* monoclinic intermetallic LaPt<sub>5</sub> (space group P2<sub>1</sub>/c): ML-r2SCAN meta-GGA states at the Fermi level 0.601 per eV per atom
* tetragonal intermetallic La<sub>2</sub>Pd<sub>9</sub>Pt (space group P4/mmm): ML-r2SCAN meta-GGA states at the Fermi level 0.620 per eV per atom
* orthorhombic intermetallic La<sub>7</sub>Fe<sub>2</sub>In<sub>2</sub> (space group Cmmm): ML-r2SCAN meta-GGA states at the Fermi level 0.82 per eV per atom
* monoclinic Au<sub>2</sub>OF (space group C2/m): ML-r2SCAN meta-GGA states at the Fermi level 0.121 per eV per atom
* tetragonal Y<sub>8</sub>SnPoBi<sub>2</sub>Te<sub>2</sub> (space group I-4m2): ML-r²SCAN+rVV10 states at the Fermi level 0.511 per eV per atom
* tetragonal intermetallic LaSc<sub>4</sub>Pd<sub>5</sub> (space group P4/mmm): ML-r2SCAN meta-GGA states at the Fermi level 0.607 per eV per atom
* monoclinic Ti<sub>3</sub>Ru<sub>2</sub>OsP<sub>3</sub> (titanium ruthenium osmium phosphide) (space group P2): ML-r2SCAN meta-GGA states at the Fermi level 0.656 per eV per atom
* trigonal SrPtPO<sub>6</sub> (space group P-31c): ML-r2SCAN meta-GGA states at the Fermi level 0.250 per eV per atom
* trigonal intermetallic Sr<sub>2</sub>CuCo<sub>6</sub> (space group P-3m1): ML-r2SCAN meta-GGA states at the Fermi level 0.550 per eV per atom
* orthorhombic intermetallic Sc<sub>2</sub>ZrRh<sub>2</sub> (space group Immm): ML-r2SCAN meta-GGA states at the Fermi level 0.83 per eV per atom
* monoclinic Lu<sub>2</sub>NiGe<sub>2</sub> (lutetium nickel germanide) (space group C2/m): ML-r2SCAN meta-GGA states at the Fermi level 0.432 per eV per atom
* hexagonal intermetallic Hf<sub>3</sub>Ru<sub>2</sub>RhGa<sub>3</sub> (space group P-62m): ML-r2SCAN meta-GGA states at the Fermi level 0.595 per eV per atom
* Hf7ZnGaSn2W3 (space group Amm2): ML-r2SCAN meta-GGA states at the Fermi level 0.584 per eV per atom
* rhombohedral LaCaC<sub>17</sub> (lanthanum calcium carbide) (space group R3m): ML-r2SCAN meta-GGA states at the Fermi level 0.155 per eV per atom
* cubic intermetallic FeZnRhGa (space group F-43m): ML-r2SCAN meta-GGA states at the Fermi level 0.378 per eV per atom
* monoclinic intermetallic Mg<sub>4</sub>Ti<sub>8</sub>Zn<sub>5</sub>Rh<sub>5</sub> (space group Cm): ML-r2SCAN meta-GGA states at the Fermi level 0.530 per eV per atom
* Zr6As3IrS7 (space group C222): ML-r2SCAN meta-GGA states at the Fermi level 0.326 per eV per atom
* orthorhombic MnRe<sub>4</sub>Si<sub>4</sub>C (space group Pmmm): ML-r2SCAN meta-GGA states at the Fermi level 0.300 per eV per atom
* tetragonal TaMnNb<sub>12</sub>Se<sub>10</sub> (tantalum manganese niobium selenide) (space group P-4): ML-r2SCAN meta-GGA states at the Fermi level 0.485 per eV per atom
* monoclinic intermetallic MgInSn<sub>4</sub> (space group C2/m): ML-r2SCAN meta-GGA states at the Fermi level 0.451 per eV per atom
* Ag4PdGa4 (space group I4/mmm): ML-r2SCAN meta-GGA states at the Fermi level 0.283 per eV per atom
* monoclinic intermetallic Ga<sub>2</sub>Pt<sub>8</sub>Al (space group C2/m): ML-r2SCAN meta-GGA states at the Fermi level 0.534 per eV per atom
* NaNb3InSi2W (space group C222): ML-r2SCAN meta-GGA states at the Fermi level 0.475 per eV per atom
* tetragonal Zr<sub>5</sub>Ga<sub>2</sub>Si<sub>2</sub> (zirconium gallium silicide) (space group P4<sub>2</sub>/nnm): ML-r2SCAN meta-GGA states at the Fermi level 0.669 per eV per atom
* monoclinic Y<sub>2</sub>Sc<sub>8</sub>Al<sub>3</sub>Ga<sub>11</sub>Pt<sub>8</sub> (space group Pm): ML-r2SCAN meta-GGA states at the Fermi level 0.373 per eV per atom
* triclinic TaNi<sub>7</sub>O<sub>4</sub> (tantalum nickel oxide) (space group P-1): ML-r2SCAN meta-GGA states at the Fermi level 0.306 per eV per atom
* hexagonal intermetallic Ni<sub>5</sub>Ir<sub>2</sub>PdPt (space group P-6m2): ML-r2SCAN meta-GGA states at the Fermi level 1.15 per eV per atom
* Ti5MnC6 (space group C2/m): ML-r2SCAN meta-GGA states at the Fermi level 0.212 per eV per atom
* tetragonal intermetallic TiPtLaAg (space group I-4m2): ML-r2SCAN meta-GGA states at the Fermi level 0.81 per eV per atom
* Ti7S12 (space group P-1): ML-r2SCAN meta-GGA states at the Fermi level 0.453 per eV per atom
* hexagonal PuGa<sub>3</sub>P<sub>2</sub> (plutonium gallium phosphide) (space group P6/mmm): ML-r2SCAN meta-GGA states at the Fermi level 0.255 per eV per atom
* orthorhombic intermetallic Hf<sub>8</sub>Co<sub>3</sub>Cu (space group C222): ML-r2SCAN meta-GGA states at the Fermi level 0.95 per eV per atom